Machine-learning estimates, not calculations

At the estimated DFT-HSE06 level, a pair made of Ag on a lattice site and Cl on a lattice site in diamond-cubic Ge in Fd-3m, No. 227 (remark: shallow levels aren't counted) shows a donor level (1+/0) above E_v of 0.43 eV. At the ML-predicted DFT-HSE06 level, Na on Hf's site next to Sc on Hf's site in HfO2 in Pca21 (remark: shallow levels aren't counted) shows a transition level (2-/4-) above E_v of 1.91 eV.